Surrogate-model predictions

[ML-estimated hybrid DFT (HSE06)] diamond cubic Si (Fd-3m), interstitial Be next to interstitial Cl: binding energy (isolated defects minus complex) for (Be_{i}-Cl_{i})[0] formed from Be_{i}[0] + Cl_{i}[0] = 1.14 eV
[surrogate hybrid DFT (HSE06)] baddeleyite (ZrO2), complex of a Ti dopant on a Zr site and a Ti dopant on a Zr site (Ti_{Zr}–Ti_{Zr}) (remark: shallow levels aren't counted): transition level ε(1-/0) measured from the VBM = 3.68 eV
[estimated hybrid DFT (HSE06)] cubic Sc2O3 (Ia-3), complex of a W dopant on a Sc site and a Si dopant on an O site (W_{Sc}–Si_{O}): binding energy (isolated defects minus complex) for (Si_{O}-W_{Sc})[1-] formed from Si_{O}[2-] + W_{Sc}[1+] = 2.33 eV
[ML-hybrid DFT (HSE06)] alpha-quartz SiO2 (P3221), complex of a Te dopant on an O site and a Ge dopant on a Si site (Te_{O}–Ge_{Si}) (remark: shallow levels aren't counted): transition level ε(0/1+) measured down from the CBM = 5.82 eV
[surrogate hybrid DFT (HSE06)] 4H-SiC (P63mc), Cl on C's site next to interstitial vanadium (V, which isn't a vacancy): binding energy (isolated defects minus complex) for neutral defects = 1.83 eV
[surrogate hybrid DFT (HSE06)] rock-salt MgO, complex of a Na interstitial and a Sb dopant on a Mg site (Na_{i}–Sb_{Mg}): binding energy (isolated defects minus complex) for Fermi level at the valence band maximum = -1.23 eV
[ML-hybrid DFT (HSE06)] tetragonal SrTiO3 (I4/mcm), complex of a W dopant on a Sr site and a Fe dopant on a Ti site (W_{Sr}–Fe_{Ti}): binding energy (isolated defects minus complex) for neutral defects = 2.74 eV
[ML-predicted hybrid DFT (HSE06)] ZnTe (F-43m), complex of a N dopant on a Te site and a Mg dopant on a Zn site (N_{Te}–Mg_{Zn}): binding energy (isolated defects minus complex) for neutral defects = 0.51 eV
[ML-predicted hybrid DFT (HSE06)] cubic Y2O3 (Ia-3), Al on Y's site next to C on Y's site: binding energy (isolated defects minus complex) for (Al_{Y}-C_{Y})[2+] formed from Al_{Y}[1+] + C_{Y}[1+] = 1.12 eV
[estimated hybrid DFT (HSE06)] HfZrO4 (Pc), Ge on Zr's site next to interstitial K, an ordered alloy (remark: shallow levels aren't counted): transition level ε(1-/1+) measured down from the CBM = 1.57 eV
[ML-estimated hybrid DFT (HSE06)] m-HfO2, complex of a Sr dopant on a Hf site and a Ba dopant on a Hf site (Sr_{Hf}–Ba_{Hf}): binding energy (isolated defects minus complex) for (Ba_{Hf}-Sr_{Hf})[4-] formed from Ba_{Hf}[2-] + Sr_{Hf}[2-] = -0.38 eV
[estimated hybrid DFT (HSE06)] β-Ga2O3 (C2/m), complex of a Zn dopant on a Ga site and an In dopant on a Ga site (Zn_{Ga}–In_{Ga}): binding energy (isolated defects minus complex) for (In_{Ga}-Zn_{Ga})[1-] formed from In_{Ga}[0] + Zn_{Ga}[1-] = 0.02 eV
[estimated hybrid DFT (HSE06)] theta-Al2O3 (C2/m), complex of a P dopant on an Al site and a Fe dopant on an Al site (P_{Al}–Fe_{Al}) (remark: shallow levels aren't counted): transition level ε(1-/1+) measured from the VBM = 4.81 eV
[ML-predicted hybrid DFT (HSE06)] romarchite (SnO), complex of a La dopant on a Sn site and a La dopant on a Sn site (La_{Sn}–La_{Sn}): binding energy (isolated defects minus complex) for neutral defects = 0.85 eV
[ML-predicted hybrid DFT (HSE06)] InGaZnO4 (P2/m), complex of a S dopant on an O site and a Hf dopant on an In site (S_{O}–Hf_{In}), an ordered alloy (remark: shallow levels aren't counted): transition level ε(3+/5+) measured from the VBM = 0.3 eV
[ML-estimated hybrid DFT (HSE06)] rhombohedral perovskite LaAlO3, complex of a K dopant on an Al site and a Hf dopant on an Al site (K_{Al}–Hf_{Al}) (remark: shallow levels aren't counted): transition level ε(1-/1+) measured from the VBM = 1.28 eV
[surrogate hybrid DFT (HSE06)] zinc-blende GaAs (F-43m), complex of an O interstitial and a Cu dopant on a Ga site (O_{i}–Cu_{Ga}): binding energy (isolated defects minus complex) for (Cu_{Ga}-O_{i})[1-] formed from Cu_{Ga}[1-] + O_{i}[0] = 0.17 eV
[estimated hybrid DFT (HSE06)] bixbyite In2O3, complex of a Sb dopant on an In site and an I dopant on an O site (Sb_{In}–I_{O}) (remark: shallow levels aren't counted): transition level ε(1+/3+) measured down from the CBM = 0.11 eV
[estimated hybrid DFT (HSE06)] zinc-blende AlAs, complex of a H interstitial and a Cl interstitial (H_{i}–Cl_{i}) (remark: shallow levels aren't counted): transition level ε(0/2+) measured from the VBM = 0.47 eV
[ML-hybrid DFT (HSE06)] C (Fd-3m), P on C's site next to Ti on C's site: binding energy (isolated defects minus complex) for neutral defects = -0.01 eV
[ML-predicted DFT (r2SCAN)] SnO2 (P42/mnm), Ga hopping between interstitial positions, rutile, 1+ charge state: migration barrier = 0.61 eV
[ML-DFT (r2SCAN)] WS2 (P63/mmc), Ta hopping between interstitial positions, bulk 2H, 3+ charge state: migration barrier = 1.64 eV
[ML-predicted hybrid DFT (HSE06)] wurtzite ZnO (P63mc), Al on Zn's site next to Be on Zn's site: binding energy (isolated defects minus complex) for neutral defects = -0.02 eV
[ML-estimated hybrid DFT (HSE06)] Ge-I, complex of a Zn substitutional and a Ca substitutional (Zn_{Ge}–Ca_{Ge}): binding energy (isolated defects minus complex) for (Ca_{Ge}-Zn_{Ge})[0] formed from Ca_{Ge}[0] + Zn_{Ge}[2-] + 2 h⁺ = 1.14 eV
[ML-predicted hybrid DFT (HSE06)] A-type La2O3, complex of a W dopant on a La site and a N dopant on an O site (W_{La}–N_{O}): binding energy (isolated defects minus complex) for (N_{O}-W_{La})[5+] formed from N_{O}[2+] + W_{La}[3+] = 0.19 eV
[ML-predicted hybrid DFT (HSE06)] wurtzite AlN (P63mc), complex of a Co interstitial and a Sn dopant on an Al site (Co_{i}–Sn_{Al}): binding energy (isolated defects minus complex) for (Sn_{Al}-Co_{i})[3+] formed from Sn_{Al}[1+] + Co_{i}[2+] = -1.32 eV
[ML-estimated hybrid DFT (HSE06)] β-Si3N4 (P63/m), complex of a Na dopant on a Si site and a Ge dopant on a Si site (Na_{Si}–Ge_{Si}): binding energy (isolated defects minus complex) for Fermi level at the conduction band minimum = -1.92 eV
[surrogate hybrid DFT (HSE06)] wurtzite GaN (P63mc), Na on Ga's site next to Sc on Ga's site: binding energy (isolated defects minus complex) for (Na_{Ga}-Sc_{Ga})[1-] formed from Na_{Ga}[1-] + Sc_{Ga}[0] = 0.05 eV
[ML-estimated hybrid DFT (HSE06)] HfSiO4 (I41/amd), complex of a S dopant on an O site and an As dopant on an O site (S_{O}–As_{O}): binding energy (isolated defects minus complex) for (As_{O}-S_{O})[3-] formed from As_{O}[1-] + S_{O}[2-] = 0.19 eV
[estimated hybrid DFT (HSE06)] zinc-blende GaP (F-43m), complex of a Sn dopant on a Ga site and a Se dopant on a P site (Sn_{Ga}–Se_{P}): binding energy (isolated defects minus complex) for (Se_{P}-Sn_{Ga})[0] formed from Se_{P}[1+] + Sn_{Ga}[1+] + 2 e⁻ = 0.06 eV
[surrogate hybrid DFT (HSE06)] zinc-blende CdTe, complex of a Be interstitial and an In dopant on a Cd site (Be_{i}–In_{Cd}): binding energy (isolated defects minus complex) for (In_{Cd}-Be_{i})[3+] formed from In_{Cd}[1+] + Be_{i}[2+] = -0.66 eV
[surrogate DFT (r2SCAN)] Si2N2O (Cmc21), Au migration by the interstitial mechanism, orthorhombic, charge 0: migration barrier = 0.6 eV